Estimated by a model fitted to DFT

* Cu2SnTe3 (101) on LiI (111): ML-predicted r2SCAN+rVV10 (remark: this method failed a lab check: work of separation) ideal work of separation (W_sep) 0.3 J m-2
* Fm-3m Rh(100) on P-6m2 TaN(10-11): ML-predicted r2SCAN+rVV10 ideal work of separation (W_sep) 5.3 J m-2
* NbAu2 (10-10) on Cr3C2 (001): ML-predicted r2SCAN+rVV10 ideal work of separation (W_sep) 5.2 J m-2
* NiMnSb (111) on Ti5Al2C3 (0001): ML-predicted r2SCAN+rVV10 ideal work of separation (W_sep) 3.4 J m-2
* MnGa (001) on CuSe2 (101): ML-predicted r2SCAN+rVV10 ideal work of separation (W_sep) 3 J m-2
* Ba3SnO (100) on Ta (110): ML-predicted r2SCAN+rVV10 ideal work of separation (W_sep) 1.9 J m-2
* LiCl (100) on InAs (110): ML-predicted r2SCAN+rVV10 ideal work of separation (W_sep) 0.2 J m-2
* I4/mmm Mn3Ga(001) on Cmcm Pd3Te2(010): ML-predicted r2SCAN+rVV10 ideal work of separation (W_sep) 3.1 J m-2
* TiAl(101) on MoO2(010) (tugarinovite structure): ML-predicted r2SCAN+rVV10 (remark: this method has passed no lab check, and failed one on pairs that react) separation work 3.6 J m-2
* Pmc21 AlGaN2(100) [wurtzite (11-20)] on I41/a CaWO4(001): ML-predicted r2SCAN+rVV10 ideal work of separation (W_sep) 2.3 J m-2
* LaBi (100) on Nb4N5 (100): ML-predicted r2SCAN+rVV10 ideal work of separation (W_sep) 1.1 J m-2
* Sr2NBr (0001) on AlP (111)A: ML-predicted r2SCAN+rVV10 ideal work of separation (W_sep) 0.8 J m-2
* Sr(001) on Co-ended CoSi(111) (FeSi structure): ML-predicted r2SCAN+rVV10 (remark: this method has passed no lab check, and failed one on pairs that react) separation work 2 J m-2
* ZrNi3 (0001) on CaMg2As2 (0001): ML-predicted r2SCAN+rVV10 (remark: this method failed a lab check: work of separation) ideal work of separation (W_sep) 1.8 J m-2
* ScPt3 (100) on Hf3Ge2 (111): ML-predicted r2SCAN+rVV10 ideal work of separation (W_sep) 4.6 J m-2
* Ge (111) on KAuO2 (001): ML-predicted r2SCAN+rVV10 ideal work of separation (W_sep) 0.3 J m-2
* P63/mmc AuSn(10-10) on P42/mnm MoO2(001): ML-predicted r2SCAN+rVV10 ideal work of separation (W_sep) 1.1 J m-2
* NbGa3 (001) on BaGeF6 (01-12): ML-predicted r2SCAN+rVV10 (remark: this method failed a lab check: work of separation) ideal work of separation (W_sep) 0.4 J m-2
* Ni (111)/graphite-structured C (0001): ML-predicted r2SCAN+rVV10 (remark: this method failed its lab check) separation work 0.4 J m-2
* HfGe2 (010) on NbIr (100): ML-predicted r2SCAN+rVV10 ideal work of separation (W_sep) 4.5 J m-2
* Sn (100)/Ta-terminated Ta2AlC (0001): ML-predicted r2SCAN+rVV10 (remark: this method has passed no lab check, and failed one on pairs that react) separation work 3.2 J m-2
* Pd7Se2 (001) on HfSe3 (10-1): ML-predicted r2SCAN+rVV10 (remark: this method failed a lab check: work of separation) ideal work of separation (W_sep) 1.1 J m-2
* Li (110)/InTaO4 (010): ML-predicted r2SCAN+rVV10 (remark: this method failed a lab check: a work of adhesion's change between two substrates) separation work 2.5 J m-2
* SrCN2 (11-20) on WS2 (0001): ML-predicted r2SCAN+rVV10 ideal work of separation (W_sep) 0.4 J m-2